None of the values below was calculated or measured; each is a machine-learned estimate of what the named method would yield. Some random noise has been added.

Method: estimated r2SCAN+rVV10; property: relaxed film-substrate work of separation; structure: Tl(0001) in contact with MnP-type PtSi(011) across an interface containing N at 13.7 atoms per nm² (remark: this method has passed no lab check, and failed one on pairs that react); value: about 0.5 J/m².
With estimated HSE06, the binding energy (separated minus paired, all defects neutral) for WS2 (P63/mmc) containing one S atom in an interstitial position and the Br_S substitutional defect as nearest neighbours is 0.56 eV.
For the nearest-neighbour configuration of the B vacancy and Mo substituting for B in bulk hexagonal BN, estimated HSE06 gives the pair stabilization energy (energy saved by combining two neutral defects into a neutral complex) as 4.8 eV.
[estimated r2SCAN] The segregation energy (energy change on moving the dopant from inside the semiconductor to its most stable interface site) for an interstitial Au atom at an interface site in the amorphous Al0.6Nd0.4O1.5/Si(001) stack (remark: an idealized interface; a learned potential made the glass) is about -0.7 eV.
What does estimated r2SCAN give for the relaxed work of separation (impurity left on the energetically preferred surface) of Os(0001) deposited over Cl at an areal density of 5.4 nm^-2 on ε-TaN-type TaN(10-11) (remark: not checked against measurements)? about 0.0 J/m2.
Within estimated HSE06, the pair stabilization energy (energy saved by combining two neutral defects into a neutral complex) for an extra Au atom between lattice sites as a nearest neighbour of Te at a site normally held by As in In0.5Ga0.5As, with In and Ga in alternate (001) planes (the real alloy is mostly random) comes to 0.1 eV.
As for ScSi (CrB type) on SiGe(001) with As at a site normally held by Si at the interface (remark: an idealized interface), the bulk-to-interface transfer energy (dopant energy at the best interface site minus that in the semiconductor) with estimated r2SCAN comes out at about -1.8 eV.
The estimated r2SCAN number for the interfacial segregation energy (energy at the preferred interface site, taking the semiconductor interior as zero) of an interface between Eu and Si(001) containing an interstitial Ru atom (remark: an idealized interface) is -5.7 eV.
Estimated r2SCAN relaxed interfacial work of separation for an overlayer of CuPd(110) on PtCoO2(01-12) (delafossite structure) with 7.7e14 N atoms per square centimetre at the buried interface (remark: not checked against measurements): 0.0 J/m².
Based on estimated r2SCAN, the relaxed separation work for Mo(110) in contact with C-ended W2C(110) (ζ-Fe2N structure) across an interface containing C at a coverage of 0.75 ML (remark: not checked against measurements) is estimated at 2.78 J/m².
Within estimated HSE06, the binding energy (cost of moving the two defects far apart, all species neutral) for Ge (Fd-3m) containing a substitutional Mg atom and an interstitial Li atom as nearest neighbours comes to 1.5 eV.
In this work, the pair stabilization energy (energy saved by combining two neutral defects into a neutral complex) for the Ta_i defect and the Ag_i defect side by side in zinc-blende ZnTe at the estimated HSE06 level is 0.43 eV.
The defect binding energy (pair and separate parts all uncharged, positive means bound) for the Hf_i defect immediately neighbouring a single Pd atom replacing Al in α-Al2O3, according to estimated HSE06, is about 6.9 eV.
What does estimated r2SCAN+rVV10 give for the interfacial work of separation of the Au(111)/LiTaO3(10-10) (lithium niobate structure) junction incorporating a sheet density of 1.1e15 S atoms per cm² (remark: this method failed a lab check: a work of adhesion's change between two substrates)? 0.7 J/m².
With exchange and correlation described by estimated r2SCAN, the relaxed work of separation (impurity left on the energetically preferred surface) for In(101) bonded to B-ended MgB2(0001) (aluminium diboride structure) with 9.5e14 atoms/cm² of Cr in between (remark: not checked against measurements) is 2.22 J/m².
